Estimates, from a fitted model

# ML-estimated forbidden gap [electron-volts]; ML-estimated thermal conductivity [W/(cm K)]; ML-estimated volume per atom V₀ [Å³]; ML-estimated highest phonon frequency [THz]
HAuSe2O8: 2.61 0.026 13.79 47
Gd1.9Tb0.1S3: 2.46 0.014 22.4 10
CsBiTe2: 0.54 0.0057 40.3 3.7
B0.83Cu1.17Se2.01: 2.37 0.036 18.07 20
Li0.92Na0.08MgBi: 0.32 0.034 25.9 8.7
Y3GeO6Br [Pnma]: 5.08 0.023 14.95 24
KSbTe2: 0.50 0.0080 35.5 4.8
Sn0.97Zr0.03O2: 3.92 0.62 11.86 24